Every entry in this file is a machine-learned estimate of what the listed functional would return, not a calculated or measured result. Some random noise has been added.

What does estimated r2SCAN give for the work of adhesion (energy per area to part the interface into relaxed surfaces, leaving the impurity where the energy is lower) of the Ta(110)/Pd2Si(10-11) (Fe2P structure) junction incorporating Ti at an areal density of 12.9 nm^-2 (remark: not checked against measurements)? 3.2 J/m².
Turning to the Ta_i defect at the junction of LaSn3 and Si(110) (remark: an idealized interface), the estimated r2SCAN best-site segregation energy (interface minus semiconductor interior) amounts to -1.6 eV.
[estimated r2SCAN+rVV10] The relaxed work of separation for a film of Ir(111) on YF3(111) (β-YF3 structure) with B at an areal density of 5.0 nm^-2 at the interface (remark: this method failed a lab check: a work of adhesion's change between two substrates) is 0.6 J/m2.
As for an interface holding 11.7 atoms/nm² of B between Ag(001) and ZrO2(101) (tetragonal zirconia structure) (remark: not checked against measurements), the relaxed interfacial work of separation with estimated r2SCAN comes out at 0.9 J/m².
The value we adopt for the estimated HSE06 binding energy (cost of moving the two defects far apart, all species neutral) of a single Ru interstitial next to substitutional B on the Ge site in SiGe is about 1.14 eV.
Evaluating the binding energy for an extra Ni atom between lattice sites immediately neighbouring substitutional N in Si (remark: all defects neutral) with estimated HSE06 gives 1.2 eV.
In this work, the neutral-pair binding energy (positive when the pair is more stable than its separate neutral parts) for the 1NN complex of the In-on-Be substitution with one Co atom in an interstitial position in wurtzite BeO at the estimated HSE06 level is 0.4 eV.
What does estimated HSE06 give for the neutral-pair binding energy of a pair of adjacent defects in θ-Al2O3 comprising Cr on the Al sublattice and the Ge-on-Al substitution? about 1.1 eV.
The short answer is that the estimated HSE06 pair binding strength (energy by which the neutral pair lies below its separate neutral constituents) for one Pt atom in an interstitial position next to one Mn atom in an interstitial position in crystalline InGaZnO4, with Ga and Zn ordered in rows is about 1.49 eV.
For substitutional H on the Ge site as a nearest neighbour of vanadium substituting for Ge in SiGe, the neutral-state binding energy expected from estimated HSE06 is 2.0 eV.
